Machine-learning estimates, not calculations

[ML-predicted r2SCAN+rVV10] P63/mmc Ta3AlC2(0001) on F-43m ZnSe(111)A (remark: this method failed a lab check: work of separation): work of separation = 2 J/m²
[ML-predicted r2SCAN+rVV10] hexagonal ZrB2 (0001) grown on α-MoGe2 (001): work of separation = 4 J/m²
[ML-predicted r2SCAN+rVV10] tetragonal FePt (101) grown on C49 ZrSi2 (010): work of separation = 4 J/m²
[ML-predicted r2SCAN+rVV10] P4/mmm Sr2Nb5O9(001) on P63/mmc AgAlO2(10-10) (remark: this method failed a lab check: work of separation): work of separation = 1.3 J/m²
[ML-predicted r2SCAN+rVV10] C15 MgCu2 (100) grown on trigonal SrZn2P2 (0001) (remark: this method failed a lab check: work of separation): work of separation = 1.7 J/m²
[ML-predicted r2SCAN+rVV10] Pt (001)/V-terminated V3Si (111) stack (remark: this method has passed no lab check, and failed one on pairs that react): work of separation = 5.7 J/m²
[ML-predicted r2SCAN+rVV10] Ti(0001) on CaCO3(10−14) (calcite structure) (remark: this method failed a lab check: a work of adhesion's change between two substrates): work of separation = 1.2 J/m²
[ML-predicted r2SCAN+rVV10] P42/mnm TaO2(100) on I41/a SrAu2O4(110) (remark: this method failed a lab check: work of separation): work of separation = 3 J/m²
[ML-predicted r2SCAN+rVV10] Au (001)/MoC (10−10) stack (remark: this method has passed no lab check, and failed one on pairs that react): work of separation = 2.8 J/m²
[ML-predicted r2SCAN+rVV10] trigonal Ta2C (0001) grown on perovskite GdScO3 (110) (remark: this method failed a lab check: work of separation): work of separation = 2.2 J/m²
[ML-predicted r2SCAN+rVV10] hexagonal WC (11-20) grown on cubic Rb3AuO (110) (remark: this method failed a lab check: work of separation): work of separation = 1 J/m²
[ML-predicted r2SCAN+rVV10] Fm-3m Co2MnSn(111) on Fm-3m PbS(111) (remark: this method failed a lab check: work of separation): work of separation = 1.9 J/m²
[ML-predicted r2SCAN+rVV10] I4/mmm CaO2(001) on C2/m Lu2Si2O7(010): work of separation = 1 J/m²
[ML-predicted r2SCAN+rVV10] bcc Li (110) grown on hexagonal Tc (0001): work of separation = 2.3 J/m²
[ML-predicted r2SCAN+rVV10] CsCl-type TlCl (100) grown on cubic SrTiO3 (100): work of separation = 0.6 J/m²
[ML-predicted r2SCAN+rVV10] Cmcm LaRh(001) on Fm-3m Rb2Se(110) (remark: this method failed a lab check: work of separation): work of separation = 0.8 J/m²
[ML-predicted r2SCAN+rVV10] orthorhombic Mo2C (101) grown on rhombohedral SrSn2As2 (0001): work of separation = 1.8 J/m²
[ML-predicted r2SCAN+rVV10] Fd-3m MgCu2(111) on I4/mcm Ta2B(001): work of separation = 3.8 J/m²
[ML-predicted r2SCAN+rVV10] Pd (111)/Pd-terminated PdCoO2 (0001) stack (remark: this method has passed no lab check, and failed one on pairs that react): work of separation = 4 J/m²
[ML-predicted r2SCAN+rVV10] CsCl-type YbPd (110) grown on orthorhombic Zn2SnO4 (010) [spinel (110)] (remark: this method failed a lab check: work of separation): work of separation = 3.2 J/m²
[ML-predicted r2SCAN+rVV10] orthorhombic YSi (010) grown on cubic YPd3 (110): work of separation = 3.6 J/m²
[ML-predicted r2SCAN+rVV10] orthorhombic SrHfO3 (010) grown on cubic NaCl (100): work of separation = 1.2 J/m²
[ML-predicted r2SCAN+rVV10] cubic PbS (100) grown on orthorhombic YF3 (010): work of separation = 0.3 J/m²
[ML-predicted r2SCAN+rVV10] CsCl-type ThTe (100) grown on hexagonal Co (10-11): work of separation = 4.2 J/m²
[ML-predicted r2SCAN+rVV10] cubic CoAl (100) grown on cubic ScAl3 (110): work of separation = 5.4 J/m²
[ML-predicted r2SCAN+rVV10] Pt3Sn (111)/Ta-terminated tungsten carbide-type TaN (10−11) stack (remark: this method has passed no lab check, and failed one on pairs that react): work of separation = 4.3 J/m²
[ML-predicted r2SCAN+rVV10] V (110)/MoB (110) stack (remark: this method has passed no lab check, and failed one on pairs that react): work of separation = 5.2 J/m²
[ML-predicted r2SCAN+rVV10] monoclinic ZrTe3 (001) grown on cubic Na2Se (111) (remark: this method failed a lab check: work of separation): work of separation = 0.3 J/m²
[ML-predicted r2SCAN+rVV10] P-6m2 WC(10-10) on P63/mmc InSe(0001) (remark: this method failed a lab check: work of separation): work of separation = 0.3 J/m²
[ML-predicted r2SCAN+rVV10] P4/mmm FePd(001) on Pm-3m LaPb3(110): work of separation = 2.2 J/m²
[ML-predicted r2SCAN+rVV10] trigonal Ag2F (01-11) grown on cubic TaN (100): work of separation = 2.3 J/m²
[ML-predicted r2SCAN+rVV10] Re(0001) on TaN(110) (rock salt structure) (remark: this method has passed no lab check, and failed one on pairs that react): work of separation = 4.8 J/m²